Estimates for ideal, clean interfaces

surrogate r2SCAN+rVV10 gives a film of Tl(10-10) on La2Si2O7(001) (remark: this method failed a lab check: work of separation) a work of separation (WoS) of 0.57 J m⁻².

surrogate r2SCAN+rVV10 predicts that a film of TaP(001) on SiGe(110) (remark: this method failed a lab check: work of separation) has a work of separation (WoS) of 4.19 J m⁻².

surrogate r2SCAN+rVV10 predicts that a film of NiAs(10-10) on TiSe2(0001) has a work of separation (WoS) of 0.36 J m⁻².

surrogate r2SCAN+rVV10 gives a film of Ga(111) on LaPb3(110) a work of separation (WoS) of 1.48 J m⁻².

surrogate r2SCAN+rVV10 gives a film of AlSb(100) on ScPtSb(100) a work of separation (WoS) of 2.01 J m⁻².

surrogate r2SCAN+rVV10 predicts that a film of ScGe2(010) on Ir4Si5(001) has a work of separation (WoS) of 2.95 J m⁻².

surrogate r2SCAN+rVV10 predicts that I4mm Pb2ZrTiO6(100) [perovskite (110)] on R3m BaTiO3(11-20) has a work of separation (WoS) of 2.79 J m⁻².

surrogate r2SCAN+rVV10 gives a film of Sr(10-11) on ZrTe(10-10) a work of separation (WoS) of 1.32 J m⁻².

surrogate r2SCAN+rVV10 gives Y(0001) deposited on V-terminated cubic perovskite-structured SrVO3(001) (remark: this method has passed no lab check, and failed one on pairs that react) an interfacial cleavage energy of 3.37 J m⁻².

surrogate r2SCAN+rVV10 gives a film of W2C(101) on PrH2(111) a work of separation (WoS) of 2.9 J m⁻².

surrogate r2SCAN+rVV10 gives a film of Mo3Ga(110) on LaPd3(100) a work of separation (WoS) of 4.1 J m⁻².

surrogate r2SCAN+rVV10 predicts that a film of Zr3Al3C5(0001) on Nb4O5(201) has a work of separation (WoS) of 3.08 J m⁻².

surrogate r2SCAN+rVV10 predicts that a film of Pd(100) on InGaO3(0001) (remark: this method failed a lab check: work of separation) has a work of separation (WoS) of 1.31 J m⁻².

surrogate r2SCAN+rVV10 gives a film of YPt2(100) on Si3Ge(110) [diamond structure (100)] (remark: this method failed a lab check: work of separation) a work of separation (WoS) of 3.6 J m⁻².

surrogate r2SCAN+rVV10 predicts that a film of RbTmS2(10-14) on Bi2Te3(0001) has a work of separation (WoS) of 0.33 J m⁻².

surrogate r2SCAN+rVV10 gives a film of Ni(110) on Na2Te(111) (remark: this method failed a lab check: work of separation) a work of separation (WoS) of 1 J m⁻².

surrogate r2SCAN+rVV10 gives Na(110) deposited on TiO2(001) (anatase type) (remark: this method failed a lab check: a work of adhesion's change between two substrates) an interfacial cleavage energy of 1.35 J m⁻².

surrogate r2SCAN+rVV10 predicts that a film of Cu3PSe4(010) on cubic C(110) has a work of separation (WoS) of 1.9 J m⁻².

surrogate r2SCAN+rVV10 predicts that P4/mbm Nb3B2(100) on P42/mnm GeO2(100) (remark: this method failed a lab check: work of separation) has a work of separation (WoS) of 2.89 J m⁻².

surrogate r2SCAN+rVV10 predicts that a film of SiGe(110) on Si(100) has a work of separation (WoS) of 2.67 J m⁻².

surrogate r2SCAN+rVV10 gives a film of LiPd(10-11) on TeO3(01-12) (remark: this method failed a lab check: work of separation) a work of separation (WoS) of 4.04 J m⁻².

surrogate r2SCAN+rVV10 gives a film of LiGa(110) on VNi3(101) a work of separation (WoS) of 3.25 J m⁻².

surrogate r2SCAN+rVV10 gives a film of Li3NbO4(100) on AgLaOS(001) a work of separation (WoS) of 0.73 J m⁻².

surrogate r2SCAN+rVV10 gives P6/mmm NbAu2(10-10) on Cmcm ZrGe2(010) a work of separation (WoS) of 4.16 J m⁻².